Estimated by a model fitted to DFT

ML-r2SCAN+rVV10 run on MgO(100) with a Co2Al9(001) overlayer (remark: this method failed a lab check: work of separation) finished: interface separation energy = 1.31 J/m²
ML-r2SCAN+rVV10 run on CaI2(0001) with a TlBr(110) overlayer finished: interface separation energy = 0.21 J/m²
ML-r2SCAN+rVV10 run on Fd-3m LaRu2(110) on R-3m Cs2O(10-14) (remark: this method failed a lab check: work of separation) finished: interface separation energy = 1.59 J/m²
ML-r2SCAN+rVV10 run on P63/mmc Ti(0001) on I4/mmm KrF2(101) (remark: this method failed a lab check: work of separation) finished: interface separation energy = 10.24 J/m²
ML-r2SCAN+rVV10 run on P4/mmm TiAl(101) on I4/mmm Sr4As2O(001) (remark: this method failed a lab check: work of separation) finished: interface separation energy = 1.28 J/m²
ML-r2SCAN+rVV10 run on P63mc BeO(11-20) on R-3 BaSnF6(11-20) finished: interface separation energy = 0.55 J/m²
ML-r2SCAN+rVV10 run on GeSb2Te4(0001) with a Ti3Al(10-10) overlayer (remark: this method failed a lab check: work of separation) finished: interface separation energy = 2.11 J/m²
ML-r2SCAN+rVV10 run on RbHoSe2(10-14) with an InAs(110) overlayer finished: interface separation energy = 0.44 J/m²
ML-r2SCAN+rVV10 run on cubic GeTe(111) with a La2BiO2(101) overlayer (remark: this method failed a lab check: work of separation) finished: interface separation energy = 1.11 J/m²
ML-r2SCAN+rVV10 run on tetragonal MoO2(100) with a FePt(001) overlayer finished: interface separation energy = 2.54 J/m²
ML-r2SCAN+rVV10 run on NbFeSb(110) with an AgGaSe2(101) overlayer finished: interface separation energy = 1.66 J/m²
ML-r2SCAN+rVV10 run on YGe(010) with a Ho(0001) overlayer finished: interface separation energy = 2.41 J/m²
ML-r2SCAN+rVV10 run on WP2(010) with a Cu3Al(100) overlayer finished: interface separation energy = 1.93 J/m²
ML-r2SCAN+rVV10 run on Ti3AlC2(0001) with a LaNi2(100) overlayer finished: interface separation energy = 3.49 J/m²
ML-r2SCAN+rVV10 run on La2O2Te(102) with a Ni3B(010) overlayer (remark: this method failed a lab check: work of separation) finished: interface separation energy = 1.7 J/m²
ML-r2SCAN+rVV10 run on AlWO4(20-1) with a NiMnSb(110) overlayer (remark: this method failed a lab check: work of separation) finished: interface separation energy = 1.22 J/m²